compound	space group	method	surface energy [J/m²]
hexagonal ScAgAl(10-14)	P6_3/mmc, hexagonal	ML-DFT (r2SCAN)	1.28